# Predictions of a model fitted to DFT for materials that may not exist

## In2SbP(1 1 2) surface (I-42d, no. 122), from the bulk band edges
ML-r²SCAN results
ionization potential: 4.97 eV

## KNaSe(0 0 1) surface (P4/nmm, no. 129), from the bulk band edges
ML-r2SCAN+rVV10 results
ionization potential: 3.34 eV

## Cs3Ag3Sb2 (R-3m), (10-11) surface, from the bulk band edges
ML-r2SCAN+rVV10 results
ionization potential: 2.83 eV

## Bi3AsS3(0 0 1) surface (P2_1/m, no. 11), from the bulk band edges
ML-HSE results
ionization potential: 5.26 eV

## Sc6WO12(10-14) surface (R-3, no. 148), from the bulk band edges
ML-HSE results
ionization potential: 7.50 eV

## SrAl2GeO3N2(0 0 1) surface (P2_12_12_1, no. 19), from the bulk band edges
ML-HSE results
ionization potential: 6.01 eV

## Cu3O(OH)2Br2 (C2/m), (001) surface, from the bulk band edges
ML-HSE results
ionization potential: 6.91 eV

## K2CdGe2O6(0 2 1) surface (C222_1, no. 20), from the bulk band edges
ML-r²SCAN results
ionization potential: 5.99 eV

## LiNa4CuO8(2-1-13) surface (R3, no. 146), from the bulk band edges
ML-r²SCAN results
ionization potential: 4.84 eV

## Ti2BeAg4F14 (P21), (010) surface, from the bulk band edges
ML-HSE results
ionization potential: 8.26 eV

## BiAlO3(0 1 1) surface (Pnma, no. 62), from the bulk band edges
ML-r²SCAN results
ionization potential: 5.51 eV

## Ba2PbTeO6(1 0 0) surface (Fm-3m, no. 225), from the bulk band edges
ML-HSE results
ionization potential: 3.99 eV